All values below are estimates from a machine-learned model of what the named method would give, not calculations or measurements. Some random noise has been added.

If you need the bulk-to-interface transfer energy (dopant energy at the best interface site minus that in the semiconductor) for Pt at an interstitial site placed at the GdSi-on-SiGe(001) interface (remark: an idealized interface), ML-estimated r2SCAN gives -3.9 eV.
[ML-estimated HSE06] The pair binding energy (neutral charge states, negative if unbound) for the nearest-neighbour configuration of one Zn atom in place of a host Si atom and Zn substituting for Si in SiGe (F-43m) is about 0.6 eV.
Applied to the nearest-neighbour pair of the Cr_i defect and one Cu atom in an interstitial position in BN (P63/mmc), ML-estimated HSE06 gives the defect-pair binding energy (all species neutral, positive for attraction) as 1.13 eV.
For a pair of adjacent defects in Si comprising Ti on the Si sublattice and the Fe interstitial, ML-estimated HSE06 gives the neutral binding energy (referenced to the two isolated neutral defects, positive if pairing is favoured) as 1.7 eV.
[ML-estimated HSE06] The neutral binding energy (referenced to the two isolated neutral defects, positive if pairing is favoured) for the Pt_Ge substitutional defect with Se at a site normally held by Ge as its nearest neighbour in germanium is 1.9 eV.
As for B on the Si sublattice at the interface that Si(110) forms with MoN (rock salt) (remark: an idealized interface), the segregation energy per dopant atom with ML-estimated r2SCAN comes out at about -1.1 eV.
The value we adopt for the ML-estimated r2SCAN+rVV10 relaxed separation energy per unit area of the Be(0001)/Nb-ended NbB2(0001) (aluminium diboride structure) interface after the addition of O at 6.9 atoms per nm² (remark: this method has passed no lab check, and failed one on pairs that react) is 2.8 J/m2.
Question: For the vacancy-dopant cluster Sb2Si2V in Ge (Fd-3m), what is the total association energy (energy released when the vacancy and all dopants come together, all species neutral) in ML-estimated HSE06? Answer: 2.7 eV.
